Machine-learning estimates (not first-principles results)

Q: What does ML-DFT (r2SCAN) give for GaVOSe3 in P1?
A: The size of hydrostatic d is 8.33 pC/N.

Task: estimate the ML-DFT (r2SCAN) result for Ag2GeS3 in Cmc21.
Answer: size of hydrostatic d 2.06 pC/N